Estimated by a model fitted to DFT

According to ML-predicted r²SCAN+rVV10, P6/mmm AlB2(0001) on Pnma LaBO3(101) (remark: this method failed a lab check: work of separation) has a work of separation W_sep of 0.84 J/m^2. At the ML-predicted r²SCAN+rVV10 level, BaPd(111) on a ThN(100) substrate shows a work of separation W_sep of 1.28 J/m^2. According to ML-predicted r²SCAN+rVV10, KTaO3(100) on an AlInAs2(001) [zincblende (100)] substrate has a work of separation W_sep of 0.77 J/m^2. At the ML-predicted r²SCAN+rVV10 level, Pnma Ru2Si(001) on P42/nmc ZrO2(001) (remark: this method failed a lab check: work of separation) shows a work of separation W_sep of 1.45 J/m^2. At the ML-predicted r²SCAN+rVV10 level, Ti2GaC(10-10) on a PaN(111) substrate shows a work of separation W_sep of 2.53 J/m^2. According to ML-predicted r²SCAN+rVV10, VRh3(100) on a Pb(100) substrate has a work of separation W_sep of 2.62 J/m^2. At the ML-predicted r²SCAN+rVV10 level, Cmcm YGe3(001) on Fm-3m Rh(100) shows a work of separation W_sep of 4.12 J/m^2. At the ML-predicted r²SCAN+rVV10 level, I-42d AgInS2(101) on C2/m SrBi2O4(100) shows a work of separation W_sep of 0.42 J/m^2. At the ML-predicted r²SCAN+rVV10 level, trigonal SiO2(10-10) on a FeSe2(010) substrate shows a work of separation W_sep of 1.56 J/m^2. At the ML-predicted r²SCAN+rVV10 level, ScRh3(111) on a FeCo(110) substrate shows a work of separation W_sep of 4.11 J/m^2. According to ML-predicted r²SCAN+rVV10, MoC(10-11) on a PdTe(0001) substrate has a work of separation W_sep of 2.96 J/m^2. According to ML-predicted r²SCAN+rVV10, GaAs(110) on a KBr(110) substrate has a work of separation W_sep of 0.25 J/m^2.